A fitted model's guesses.

ML-r2SCAN+rVV10 gives AgCu2TaCl4 in P-42m a bulk modulus of 21.7 GPa. ML-r2SCAN gives the amorphous SiO2/HfO2 interface with 10.9×10¹⁴ cations per cm² (50% Dy, 50% Ta) added as an oxide layer (remark: a learned potential made the glass; this method failed a lab check; the HfO2 is largely crystalline) a threshold shift of -0.175 V. ML-r2SCAN predicts that a-SiO2/(In,Nb)Ox/a-HfO2 (In:Nb = 75:25 in the interlayer) (remark: a learned potential made the glass; this method failed a lab check; the HfO2 is largely crystalline) has a threshold shift of -0.121 V. ML-r2SCAN predicts that Mg7NbAl3Pt3 in P2_1/m has a plasma frequency of 3.27 eV. ML-r2SCAN+rVV10 with HSE06 band edges gives P63mc InN(0001)A on P21/m TiS3(001) a valence offset (film less substrate) of -0.90 eV. ML-r2SCAN with HSE06 band edges gives TiZn3/SiGe(001) (remark: this method failed a lab check) an electron barrier of 0.50 eV. ML-PBEsol predicts that ScCoSbPd5Pt5 in R3m has a resistivity at 300 K of 25.3 μΩ cm. ML-r2SCAN+rVV10 predicts that non-crystalline Sn0.55Ga0.33Zn0.12O1.72 (remark: a learned potential made the glass) has a density of 6.17 g/cm³. ML-r2SCAN gives Sc2Ni2Au in P4/mbm a formation energy of -0.56 eV per atom. ML-r2SCAN+U predicts that Ba2BiCoO5 in P1 (remark: without LO-TO splitting) has a highest zone-center phonon frequency of 668 cm⁻¹. ML-r2SCAN+rVV10 gives a P4/nmm ZrSiSe(001)/Pnma HfSi(210) stack (remark: this method failed a lab check) a work of separation of 0.82 J/m². ML-r2SCAN with hybrid band edges gives the interface between amorphous Al0.5Sc0.5O1.09N0.27 and Si (remark: a learned potential made the glass; this method failed a lab check) an electron barrier of 1.42 eV. ML-r2SCAN+U gives Gd2Y3BiSe3O6 in P2 a predicted band gap of 2.23 eV. an ML model of the study of adsorption in HSE06 (starting from r2SCAN's structures) gives the (010) surface of HfZr3O2 in Amm2 an adsorption energy of Cl by HSE06 of -3.08 eV. ML-HSE06 gives a Ti vacancy (VTi) in pyrochlore Tm2Ti2O7 (remark: further charges may be stable; 4f levels left out) a transition level above valence band (+1/0) of 1.59 eV. ML-HSE06 predicts that K2Li2WO7 in P4_2bc has a predicted band gap of 4.66 eV. ML-r2SCAN with HSE06 band edges gives F on S's site in ZnAlAsS in R3m (in the growth that favours it most) (remark: further charges may be stable) a formation energy with Fermi level in mid gap of 1.71 eV. ML-r2SCAN gives ZrIr3/AlGaAs2(110) an interface energy of 0.61 J/m². ML-r2SCAN+rVV10 predicts that a C2/c LaNbO4(110)/Fm-3m ScS(100) stack (remark: this method failed a lab check) has a work of separation of 0.96 J/m². ML-HSE06 gives ZrNbO3P in P2_1/c a static dielectric constant of 22.3. ML-HSE06 gives Ag2MgBr4 in I-42m a predicted band gap of 3.40 eV. ML-r2SCAN predicts that Zn2ScAlS5 in R3m has a shear modulus of 32.3 GPa. ML-r2SCAN+rVV10 gives the (001) surface of Cs2WSe4 in Pnma (from the bulk band edges) an ionization potential of 4.82 eV. ML-RPBE gives the (100) surface of Au2Rh2O7 in Fd-3m an adsorption energy of C by RPBE of 2.67 eV. ML-r2SCAN gives Y/Sb site exchange in YGeSb2 in Cmcm (charge: 0) an energy to exchange two nearby atoms of 2.04 eV. ML-HSE06 predicts that chalcopyrite LiGaSe2 has an electronic permittivity of 5.21. ML-HSE06 gives Al on Zn's site in Zn2GeSiN4 in I-4 (remark: further charges may be stable) a transition level above valence band (+1/0) of 3.99 eV. ML-r2SCAN gives TmAg3Cl6 in R-3 an electronic permittivity by r2SCAN of 3.56. ML-r2SCAN gives Sc6Ti11N11 in I-4m2 a bulk modulus of 187 GPa. ML-HSE06 predicts that Te on Sb's site in BaSb2F12 in P-1 (remark: further charges may be stable) has a transition level above valence band (0/-1) of 5.22 eV. ML-r2SCAN+rVV10 with HSE06 band edges gives Pm-3m YMg(100) on P42/nmc ZrO2(100) (remark: this method failed a lab check) an electron barrier of 0.88 eV. ML-r2SCAN gives HgP2 in P4_32_12 an electronic permittivity by r2SCAN of 11.8.